Estimated by a model fitted to DFT

{"formula": "monoclinic HfO2", "case": "Li_Hf-F_i pair", "xc": "ML-predicted HSE06", "remark": "shallow levels aren't counted", "CBM-referenced depth of ε(-2/-4) [eV]": 3.16}
{"formula": "wurtzite ZnO", "sg": "P63mc", "case": "Sn on Zn's site next to Te on O's site", "xc": "ML-predicted HSE06", "remark": "shallow levels aren't counted", "+1/0 level below the conduction band minimum [eV]": 0.08}
{"formula": "monoclinic Ga2O3", "case": "Ta_Ga-Ga_i complex", "xc": "estimated HSE06", "neutral binding energy [eV]": 0.69}
{"formula": "wurtzite AlN", "case": "Ti substituting for Al paired with a Cl interstitial", "xc": "ML-HSE06", "remark": "shallow levels aren't counted", "location of ε(+2/+1) above the valence band edge [eV]": 2.27}
{"formula": "4H-SiC", "sg": "P63mc", "case": "Sb_Si-N_i complex", "xc": "estimated HSE06", "energy lowering upon pairing, Sb_Si(+1) + N_i(+1) → Sb_Si–N_i(+2) [eV]": -0.75}
{"formula": "bulk 2H-MoS2", "case": "nearest-neighbor pair of a C atom at an interstitial site and Mg replacing a Mo atom", "xc": "ML-estimated HSE06", "pair binding energy for a Fermi level at mid-gap [eV]": 2.69}
{"formula": "zircon (ZrSiO4)", "case": "As on the Zr sublattice with the Zr interstitial as its nearest neighbour", "xc": "surrogate HSE06", "neutral binding energy [eV]": 5.71}
{"formula": "GaN", "sg": "P63mc", "case": "migration of interstitial zirconium, wurtzite, charge +4", "xc": "ML-predicted r2SCAN", "energy barrier for diffusion (excluding formation) [eV]": 1.7}
{"formula": "CaF2", "sg": "Fm-3m", "case": "C_F-O_F pair", "xc": "ML-predicted HSE06", "charge-neutral pair binding energy [eV]": 2.78}
{"formula": "rutile SnO2", "case": "C substituting for O as a nearest neighbour of an empty O lattice site", "xc": "surrogate HSE06", "remark": "shallow levels aren't counted", "+4/+2 level, VBM-referenced [eV]": 1.63}
{"formula": "α-quartz SiO2", "case": "Cu interstitial immediately neighbouring an extra H atom between lattice sites", "xc": "ML-HSE06", "charge-conserving binding energy for Cu_i(+2) + H_i(+1) → Cu_i–H_i(+3) [eV]": -1.79}
{"formula": "monoclinic ZrO2", "case": "Sc_Zr substitutional defect paired with the W_Zr substitutional defect at nearest-neighbour distance", "xc": "ML-HSE06", "binding energy (positive if they attract) (Fermi level at mid-gap) [eV]": 0.55}
{"formula": "InGaZnO4", "sg": "P2/m", "case": "nearest-neighbor pair of an Y atom occupying an In site and substitutional Li on the In sublattice, an ordered alloy", "xc": "surrogate HSE06", "energy lowering upon pairing, Li_In(-1) + Y_In(0) → Li_In–Y_In(-1) [eV]": 0.21}
{"formula": "BAs", "case": "+1 state of substitutional Zr on the B sublattice diffusing with a B vacancy, zinc-blende", "xc": "ML-estimated r2SCAN", "migration barrier [eV]": 3.78}
{"formula": "zinc-blende GaP", "case": "Ge_int with charge 0", "xc": "ML-r2SCAN", "activation energy for migration [eV]": 0.78}
{"formula": "rhombohedral LaAlO3", "sg": "R-3c", "case": "Hf_Al-Mo_Al pair", "xc": "ML-predicted HSE06", "remark": "shallow levels aren't counted", "E(+2/+1) − E_VBM [eV]": 3.85}
{"formula": "periclase (MgO)", "case": "Mn on Mg's site next to interstitial F", "xc": "surrogate HSE06", "remark": "shallow levels aren't counted", "0/-1 level, VBM-referenced [eV]": 3.18}
{"formula": "hexagonal La2O3", "case": "C on the La site next to a Si atom occupying a La site", "xc": "ML-estimated HSE06", "remark": "shallow levels aren't counted", "energy of the -2/-4 transition above the valence band top [eV]": 4.26}
{"formula": "HfSiO4", "sg": "I41/amd", "case": "one Y atom in place of a host Si atom next to an interstitial K atom", "xc": "surrogate HSE06", "energy released by the reaction Y_Si(-1) + K_i(+1) → Y_Si–K_i(0) [eV]": 0.71}
{"formula": "beta-Si3N4", "case": "complex of P at a Si site and S substituting for N", "xc": "ML-predicted HSE06", "charge-conserving binding energy for P_Si(-3) + S_N(-1) → P_Si–S_N(-4) [eV]": 1.42}
{"formula": "α-Al2O3", "case": "Y_Al-Zr_Al pair", "xc": "ML-HSE06", "remark": "shallow levels aren't counted", "ε(+2/+1) above the valence band maximum [eV]": 0.13}
{"formula": "zinc-blende GaAs", "sg": "F-43m", "case": "Cl-on-As substitution adjacent to substitutional Te on the As site", "xc": "ML-HSE06", "binding energy (positive if they attract) (Fermi level at mid-gap) [eV]": -0.36}
{"formula": "Hf0.5Zr0.5O2 in hafnia's polar orthorhombic form, with Hf and Zr in alternate (001) planes", "case": "Ta_Hf-Zn_Zr pair", "xc": "ML-HSE06", "remark": "shallow levels aren't counted", "-2/-3 charge-state transition energy above the VBM [eV]": 5.28}
{"formula": "cubic Sc2O3", "sg": "Ia-3", "case": "complex of chlorine on the oxygen site and a Hf_Sc substitution", "xc": "ML-predicted HSE06", "energy lowering upon pairing, Cl_O(0) + Hf_Sc(-1) → Cl_O–Hf_Sc(-1) [eV]": 0.71}